Task: estimate the ML-r2SCAN meta-GGA result for a neutral O vacancy defect in AlRu34O2 in P-3m1 (O-rich).
Answer: formation energy 2.58 eV

Task: estimate the ML-r2SCAN meta-GGA result for a neutral N vacancy defect in TiRaN2 in P21/c (N-rich).
Answer: formation energy 3.61 eV

Q: What does ML-r2SCAN meta-GGA give for a neutral O vacancy defect in FeBa4Y2Sr3O15 in R3m (O-rich)?
A: The formation energy is 0.14 eV.

Task: estimate the ML-r²SCAN+rVV10 result for a neutral Ag vacancy defect in AgCuIn2K4Cs4Te2 in R3m (Ag-rich).
Answer: formation energy 0.32 eV

Task: estimate the ML-r2SCAN meta-GGA result for a neutral O vacancy in Si5Sb6O25 in P-1 (O-rich).
Answer: formation energy 3.02 eV

Task: estimate the ML-r²SCAN+rVV10 result for a neutral As vacancy defect in Sn4As3 in R-3m (As-rich).
Answer: formation energy 1.24 eV

Q: What does ML-r2SCAN meta-GGA give for a neutral N vacancy defect in Ge4Mo3N9 in P63/mmc (N-rich)?
A: The formation energy is 1.68 eV.

Q: What does ML-r²SCAN+rVV10 give for a neutral Sr vacancy in SrLa2Te4 in Pnma (Sr-rich)?
A: The formation energy is 5.65 eV.